Surrogate-model predictions

monoclinic zirconium oxide, La-vacancy pair (La$_{Zr}$–V$_{Zr}$) | ML-estimated HSE06 | association energy (La$_{Zr}^{0}$ + V$_{Zr}^{0}$ → (La$_{Zr}$–V$_{Zr}$)$^{0}$, > 0 is attractive) 1.32 eV
zircon-type hafnium(IV) silicate, Be-H pair (Be$_{Si}$–H$_{i}$) | ML-predicted HSE06 | association energy (Be$_{Si}^{2-}$ + H$_{i}^{+}$ → (Be$_{Si}$–H$_{i}$)$^{-}$, > 0 is attractive) 1.97 eV
monoclinic hafnium dioxide in P2$_{1}$/c, Sr-Co pair (Sr$_{Hf}$–Co$_{i}$) | surrogate HSE06 | association energy (Fermi level at the host's own trapped hole's level, > 0 is attractive) -0.3 eV
CuAu-I ordered In$_{0.5}$Ga$_{0.5}$As, K-vacancy pair (K$_{Ga}$–V$_{In}$), atomically ordered alloy | ML-predicted HSE06 | association energy (K$_{Ga}^{0}$ + V$_{In}^{0}$ → (K$_{Ga}$–V$_{In}$)$^{0}$, > 0 is attractive) 1.64 eV
zinc-blende Si$_{0.5}$Ge$_{0.5}$ in F$\bar{4}$3m, Ga-S pair (Ga$_{Si}$–S$_{Ge}$), atomically ordered alloy | ML-HSE06 (remark: shallow levels aren't counted) | E(+/0) - E$_{VBM}$ 0.98 eV
4H-carborundum, Ti-K pair (Ti$_{Si}$–K$_{i}$) | ML-estimated HSE06 | association energy (E$_{F}$ at the VBM, > 0 is attractive) 0.39 eV
diamond cubic Si in Fd-3m, interstitial Fe next to interstitial Si | estimated HSE06 | association energy (neutral pair from neutral constituents, > 0 is attractive) 1.55 eV
cubic diamond (carbon), Al-O pair (Al$_{C}$–O$_{i}$) | ML-predicted HSE06 | association energy (Al$_{C}^{-}$ + O$_{i}^{2-}$ → (Al$_{C}$–O$_{i}$)$^{3-}$, > 0 is attractive) 0.01 eV
Sc2O3 in Ia-3, Mo migration by the interstitial mechanism, bixbyite, charge +4 | surrogate r2SCAN | migration barrier 2.18 eV
cubic Y2O3 in Ia-3, Cl on O's site next to interstitial H | ML-estimated HSE06 (remark: shallow levels aren't counted) | E$_{CBM}$ - E(-/2-) 0.09 eV
hexagonal tungsten(IV) selenide (WSe$_{2}$) in P6$_{3}$/mmc, Be hopping between interstitial positions, bulk 2H, q=0 | ML-r2SCAN | migration barrier 1.09 eV
α-quartz germanium oxide, C-H pair (C$_{O}$–H$_{i}$) | ML-predicted HSE06 (remark: shallow levels aren't counted) | E(0/-) - E$_{VBM}$ 3.76 eV
magnesium monoxide (MgO), Sn-vacancy pair (Sn$_{Mg}$–V$_{O}$) | surrogate HSE06 | association energy (neutral pair from neutral constituents, > 0 is attractive) 1.4 eV
beta-trisilicon tetranitride, Be-C pair (Be$_{Si}$–C$_{Si}$) | estimated HSE06 (remark: shallow levels aren't counted) | E(+/0) - E$_{VBM}$ 0.35 eV
wurtzite GaN in P63mc, Ag on Ga's site next to Ca on Ga's site | ML-predicted HSE06 | association energy (E$_{F}$ at midgap, > 0 is attractive) -0.2 eV
beta-gallia, N-Te pair (N$_{O}$–Te$_{O}$) | ML-predicted HSE06 | association energy (N$_{O}^{2+}$ + Te$_{O}^{2+}$ → (N$_{O}$–Te$_{O}$)$^{4+}$, > 0 is attractive) 0.42 eV
h-boron nitride, Be-Hf pair (Be$_{B}$–Hf$_{B}$) | surrogate HSE06 | association energy (Be$_{B}^{0}$ + Hf$_{B}^{+}$ → (Be$_{B}$–Hf$_{B}$)$^{+}$, > 0 is attractive) 0.9 eV
wolfram (W), V$_{W}$-mediated O$_{W}$ diffusion | ML-r2SCAN | migration barrier 1.73 eV
zinc-blende GaSb in F-43m, Sr on Ga's site next to interstitial F | surrogate HSE06 | association energy (E$_{F}$ at the CBM, > 0 is attractive) 0.17 eV
monoclinic ordered Hf$_{0.5}$Zr$_{0.5}$O$_{2}$ in Pc, B-F pair (B$_{Zr}$–F$_{O}$), atomically ordered alloy | surrogate HSE06 | association energy (B$_{Zr}^{-}$ + F$_{O}^{+}$ → (B$_{Zr}$–F$_{O}$)$^{0}$, > 0 is attractive) 0.82 eV
aluminium nitride (AlN), Fe-Te pair (Fe$_{Al}$–Te$_{N}$) | ML-estimated HSE06 | association energy (Fe$_{Al}^{-}$ + Te$_{N}^{+}$ → (Fe$_{Al}$–Te$_{N}$)$^{0}$, > 0 is attractive) 1.39 eV
gallium monoarsenide (GaAs), Li-W pair (Li$_{Ga}$–W$_{Ga}$) | estimated HSE06 (remark: shallow levels aren't counted) | E$_{CBM}$ - E(+/0) 0.8 eV
alpha-tin(II) oxide in P4/nmm, Lu-vacancy pair (Lu$_{Sn}$–V$_{Sn}$) | estimated HSE06 | association energy (neutral pair from neutral constituents, > 0 is attractive) 0.35 eV
monoclinic aluminium oxide (Al$_{2}$O$_{3}$) in C2/m, V$_{Al}$-mediated Lu$_{Al}$ diffusion, θ-phase, q=-3 | surrogate HSE06 | migration barrier 2.73 eV